Estimates, from a fitted model

# ML-estimated lattice constant a [Å]; ML-estimated heat of formation [eV/atom]
TiNiTaSn (space group Pm-3n) | 6.42, -0.38
Ni0.9PPt0.1 (space group P63/mmc) | 5.810, -0.51
CaBC (space group R-3m) | 3.502, -0.43
K3TbV2O8 (space group P-3m1) | 5.944, -2.7
Ge0.99TeMo0.01 (space group R3m) | 4.264, -0.23
Ce0.5Fe0.5Pt3 (space group Pm-3m) | 4.167, -0.57
CaCd2Ge2 (space group I4/mmm) | 4.382, -0.30
Rb3Pr2Br9 (space group R-3c) | 10.19, -2.2
TbGe2Ir2 (space group I4/mmm) | 4.129, -0.8
VGeNi2 (space group Fm-3m) | 5.848, -0.33
GdIn2CRh2 (space group I4/mmm) | 4.442, -0.50
B4Co3Hf (space group P63/m) | 5.612, -0.57
Hf3.74Fe1.26P (space group P4/mcc) | 7.91, -0.67
CrAlF6 (space group Fm-3m) | 7.10, -3.4
Yb5Cu17Fe4Si6 (space group P4/mmm) | 6.231, -0.30
terbium ruthenate pyrochlore | 10.55, -2.5
NaMnH3Hf3O6 (space group P213) | 7.38, -2.5
BaLi1.82Cd11.18 (space group Fm-3c) | 12.13, -0.19
Ti2.9282Cr0.0598Sn0.996Fe0.02 (space group Pm-3n) | 5.728, -0.36
Lu2C3O6 (space group R-3c) | 7.89, -2.3
Ba2Eu3Ge7 (space group P-62m) | 7.92, -0.73
LaOs0.054Fe1.746As2 (space group I4/mmm) | 4.013, -0.78
Ba5La4MoO14 (space group P4/mnc) | 7.45, -3.2
WBi2 (space group P6/mmm) | 6.73, 0.31